Values estimated by a neural network for materials that may not exist:

ML-r2SCAN meta-GGA run on crystalline SnN/Al2O3 interface (remark: a learned potential made the glass; this method failed a lab check) finished: gate electrode EWF = 4.12 eV
ML-r2SCAN meta-GGA run on crystalline Pt3Mg/Al2O3 interface, with 2 interfacial O atoms per nm² (remark: a learned potential made the glass; this method failed a lab check) finished: gate electrode EWF = 5.28 eV
ML-r2SCAN meta-GGA run on largely disordered Sr3Fe/ZrO2 interface (remark: a learned potential made the glass; this method failed a lab check) finished: gate electrode EWF = 3.51 eV
ML-r2SCAN meta-GGA run on YZr/HfO2 interface (remark: a learned potential made the glass; this method failed a lab check) finished: gate electrode EWF = 3.31 eV
ML-r2SCAN meta-GGA run on Re3Ti/HfO2 interface, with 7 interfacial O atoms per nm² (remark: a learned potential made the glass; this method failed a lab check) finished: gate electrode EWF = 4.34 eV
ML-r2SCAN meta-GGA run on Ta3Tc/SiO2 interface (remark: a learned potential made the glass; this method failed a lab check) finished: gate electrode EWF = 4.03 eV
ML-r2SCAN meta-GGA run on crystalline YZrN2 on amorphous HfSiO4 (remark: a learned potential made the glass; this method failed a lab check) finished: gate electrode EWF = 3.62 eV
ML-r2SCAN meta-GGA run on crystalline Zr3V/HfO2 interface (remark: a learned potential made the glass; this method failed a lab check) finished: gate electrode EWF = 3.58 eV